Compound; Symmetry; Theory; Estimated lowest direct bandgap [eV]
monoclinic Ca2Co2GaO8Sc; P2_1/m, No. 11; ML-HSE06; 3.15
orthorhombic AsMg2N3; Imm2, No. 44; ML-r2SCAN+rVV10; 2.13
triclinic ordered Na0.5Cs1.5O; P-1, No. 2; ML-HSE06; 2.79
triclinic C6F8N3S2; P-1, No. 2; ML-HSE06; 1.78
monoclinic Bi3Hf2La9O24Ti; P2_1/c, No. 14; ML-HSE06; 3.60
monoclinic FMgO3V; P2_1/m, No. 11; ML-r2SCAN; 2.92
monoclinic Cs2SiTe3; C2/m, No. 12; ML-r2SCAN; 1.55
Sr2MgNb6Ni2F26; Cc; ML-PBEsol; 0.44
CaTi2TeO6; C2/c; ML-r2SCAN; 2.48
rhombohedral KO15P3Sn3Sr; R-3, No. 148; ML-HSE06; 5.45
FrLiS; Cmcm; ML-HSE06; 3.32
CsTl3Br4; Pm-3m; ML-r2SCAN+rVV10; 2.61